Rh6CrMo in P4/mmm, #123 by ML-r2SCAN -> rigidity modulus 154 GPa
O3Sn in Pm-3m, #221 by ML-r2SCAN+rVV10 -> rigidity modulus 69 GPa
Pd2Y2Ge in P4/mbm, #127 by ML-r2SCAN -> rigidity modulus 32.1 GPa
Y2Pd3La in P4/mmm, #123 by ML-r2SCAN -> rigidity modulus 27.4 GPa
Nb6Fe12Sn3GePd2 in P2_1, #4 by ML-r2SCAN -> rigidity modulus 68 GPa
Pd4In16Sc3Y11 in Cmmm, #65 by ML-r2SCAN -> rigidity modulus 39.3 GPa
Ba4SrO4 in I4mm by ML-r2SCAN -> rigidity modulus 24.9 GPa
Rh3Ir3Cu10 in Pnnm, #58 by ML-r2SCAN -> rigidity modulus 74 GPa
Mg2Pt2Zn3 in C2/m by ML-r2SCAN -> rigidity modulus 40.1 GPa
Zn2Mg in P6_3/mmc, #194 by ML-PBEsol -> rigidity modulus 43.4 GPa
MgTh6Te8 in Fm-3m, #225 by ML-r2SCAN+rVV10 -> rigidity modulus 24.2 GPa
Nb25S48 in Cm, #8 by ML-r2SCAN -> rigidity modulus 27.3 GPa
Ir2TiSn in R-3m by ML-r2SCAN -> rigidity modulus 74 GPa
MnPd2Sb in Fm-3m, #225 by ML-PBEsol -> rigidity modulus 22.2 GPa
Mg3Al3Ge2Rh4 in R3m, #160 by ML-LDA -> rigidity modulus 59 GPa
Cd3LiKO4 in Cm, #8 by ML-r2SCAN+rVV10 -> rigidity modulus 21.5 GPa
CuIrTiSc in F-43m, #216 by ML-r2SCAN -> rigidity modulus 45.6 GPa
La4Pd2TiS8 in I-4 by ML-r2SCAN+rVV10 -> rigidity modulus 27.3 GPa
Pt4RhTi5 in P4/mmm, #123 by ML-r2SCAN -> rigidity modulus 91 GPa
Sn5Pt5Nb4 in I-4, #82 by ML-r2SCAN -> rigidity modulus 59 GPa
Sc2Na3SbS6 in P-1, #2 by ML-r2SCAN+rVV10 -> rigidity modulus 33.9 GPa
CrWNb3SiC2 in P6_3mc, #186 by ML-r2SCAN -> rigidity modulus 123 GPa
GeTaO4 in P212121 by ML-r2SCAN -> rigidity modulus 67 GPa
Si2P3H in Cmc2_1, #36 by ML-r2SCAN -> rigidity modulus 26.6 GPa